Calculated results with some random noise added

Formula	Symmetry	System	Functional	Remark	Result
θ-Al2O3	-	F_O-Hf_Al pair	approximate HSE06	-	binding energy, neutral complex from neutral partners 1 eV
w-AlN	-	Ca substituting for Al immediately neighbouring Be on the Al sublattice	approximate HSE06	-	transition level above valence band (0/-1) 0.48 eV
zinc-blende CdTe	F-43m	Cd vacancy and one Ag atom in place of a host Cd atom side by side	approximate HSE06	Ag_Cd–v_Cd(-3) is lower with its parts further apart; Ag_Cd–v_Cd can rearrange into a lower defect	transition level above valence band (-2/-3) 0.8 eV
monoclinic ZrO2	-	N substituting for O next to substitutional Sr on the Zr sublattice	approximate HSE06	N_O–Sr_Zr(0) has rearranged away from the named sites; the host may rearrange around N_O–Sr_Zr(0)	ε(+2/0) measured down from the conduction band edge 3.88 eV
diamond	-	C interstitial beside substitutional B on the C sublattice	approximate HSE06	-	binding energy for B_C(-1) + C_i(0) → B_C–C_i(-1) 0.53 eV
bixbyite Sc2O3	-	interstitial H atom immediately neighbouring a single F atom replacing O	approximate HSE06	-	binding energy of the +2 complex 0.07 eV
ZnTe	F-43m	vacancy-mediated Ca_Zn (V_Zn partner) [-2], zinc-blende	approximate r2SCAN	-	diffusion barrier (in all three dimensions) 1.57 eV
La2O3	-	mobile interstitial B in the -1 charge state, hexagonal, unpaired electrons: 2	approximate r2SCAN	If the spin changes on the way, to 0 unpaired electrons, the barrier in r2SCAN could be as low as 1.32 eV; If the spin changes on the way, to 0 unpaired electrons, the barrier in HSE06 could be as low as 1.39 eV	kinetic barrier to long-range diffusion (within the (0 0 1) plane) 1.98 eV
HfO2	Pca21	vacancy-mediated Y_Hf (V_Hf partner) carrying total charge -5, polar orthorhombic	approximate HSE06	The r2SCAN search in the smaller supercell gave a path whose top lies 0.7 eV above this path's highest saddle in that same cell; The guest and the vacancy have formal charges of one sign, so they may repel, and be kept together only by the definition	kinetic barrier to long-range diffusion (along [0 0 1]) 2.87 eV
GaN	P63mc	vacancy-mediated Hf diffusion, wurtzite, on Ga's site, paired with a vacancy of Ga, charge -2	approximate HSE06	-	long-range migration barrier (within the (0 0 1) plane) 3.3 eV
fluorite CaF2	-	0 state of mobile interstitial Pt	approximate HSE06	-	migration barrier (in all three dimensions) 1.38 eV
β-Ga2O3	-	nearest-neighbor pair of an O_i interstitial and an O interstitial	approximate HSE06	-	binding energy in the neutral charge state 0.51 eV
bulk hexagonal BN	-	magnesium in place of one boron atom beside aluminum in place of one boron atom	approximate HSE06	Al_B–Mg_B(0) has rearranged away from the named sites	energy released by the reaction Al_B(0) + Mg_B(0) → Al_B–Mg_B(0) 0.87 eV
zinc-blende InP	-	complex of an O_P substitution and O replacing a P atom	approximate HSE06	-	energy of the +2/0 transition above the valence band top 0.82 eV
4H-SiC	-	nearest-neighbor pair of interstitial C and substitutional As on the Si sublattice	approximate HSE06	-	energy released by the reaction As_Si(+1) + C_i(+2) → As_Si–C_i(+3) -1.5 eV
cubic In2O3	-	titanium replacing an indium atom next to an indium vacancy	approximate HSE06	the host may rearrange around Ti_In–v_In(+2); v_In(+2) can rearrange into a lower defect; the host may rearrange around v_In(+2)	Fermi-level-dependent binding energy at the host's own trapped hole's level -0.17 eV
rutile TiO2	P42/mnm	substitutional Nb on the Ti site next to F on the O sublattice	approximate HSE06	sensitive to the host's soft mode	defect-pair binding energy for F_O(+1) + Nb_Ti(+1) → F_O–Nb_Ti(+2) -0.06 eV
hafnon, HfSiO4	-	vacant O site with the O vacancy as its nearest neighbour	approximate HSE06	-	+4/+2 level below the conduction band minimum 4.49 eV
beta-Si3N4	-	N vacancy beside a Si_N substitution	approximate HSE06	-	binding energy with pair and constituents neutral 2.88 eV
Hf0.5Zr0.5O2 in hafnia's polar orthorhombic form, with Hf and Zr in alternate (001) planes	-	La on Hf's site next to a vacancy of O	approximate HSE06	-	binding energy (attraction positive) for La_Hf(-1) + v_O(+2) → La_Hf–v_O(+1) 0.79 eV
diamond cubic Si	Fd-3m	H atom at an interstitial site beside substitutional Ag on the Si sublattice	approximate HSE06	-	ε(0/-1) measured down from the conduction band edge 0.09 eV
diamond-cubic Ge	Fd-3m	nearest-neighbour configuration of S occupying one Ge site and one Sn atom in place of a host Ge atom	approximate HSE06	-	binding energy for S_Ge(+2) + Sn_Ge(0) → S_Ge–Sn_Ge(+2) 0.42 eV
α-quartz SiO2	-	As on Si's site next to Mg on Si's site	approximate HSE06	-	E(0/-1) − E_VBM 2.36 eV
sinoite (Si2N2O)	-	nearest-neighbor pair of a N_O substitution and substitutional Al on the Si sublattice	approximate HSE06	-	binding energy (positive if they attract) (Al_Si(-1) + N_O(0) → Al_Si–N_O(-1)) -0.29 eV
TiC	-	interstitial He atoms, rock-salt	approximate r2SCAN	-	migration barrier (in all three dimensions) 0.27 eV
SiGe, ordered as zinc blende (the real alloy is random)	-	boron substituting for silicon paired with the germanium vacancy	approximate HSE06	B_Si–v_Ge(+1) can rearrange into a lower defect; B_Si–v_Ge(0) can rearrange into a lower defect; at or just beyond a band edge in HSE06	(+1/0) level measured from the valence band maximum 0.09 eV
Y3Al5O12	-	Br interstitial in charge state -1, garnet	approximate r2SCAN	In r2SCAN a form with the displaced host atom further from the guest, or the host further rearranged, lies up to 0.9 eV below the lowest compact form	rate-limiting migration barrier (in all three dimensions) 0.84 eV
rutile SnO2	-	single Zn atom replacing Sn in the first coordination shell of a vacancy on the O sublattice	approximate HSE06	-	position of the +2/+1 level above the VBM 0.47 eV
2H-WSe2	-	extra, interstitial hydrogen atom paired with a hydrogen atom at an interstitial site	approximate HSE06	-	position of the +2/0 level above the VBM 0.24 eV
LaAlO3	R-3c	interstitial Hf [+4], rhombohedral	approximate r2SCAN	In r2SCAN a form with the displaced host atom further from the guest, or the host further rearranged, lies up to 0.5 eV below the lowest compact form	migration barrier (in all three dimensions) 3.15 eV
InGaZnO4	P2/m	Al on Ga's site next to Hf on In's site, an ordered alloy	approximate HSE06	-	fixed-charge binding energy (q = +1) -0.57 eV
ZnSe	F-43m	migration of interstitial ruthenium, zinc-blende, charge +2	approximate r2SCAN	The program warned of excitonic_instability at the lowest form or on the highest hop, so an electronic state may not be the lowest; At the highest saddle the closed shell isn't the lowest electronic state; If the spin changes on the way, to 2 unpaired electrons, the barrier in r2SCAN in the smaller cell could be as low as 1.50 eV; If the spin changes on the way, to 4 unpaired electrons, the barrier in r2SCAN could be as low as 1.34 eV	energy barrier for diffusion (excluding formation) (in all three dimensions) 1.71 eV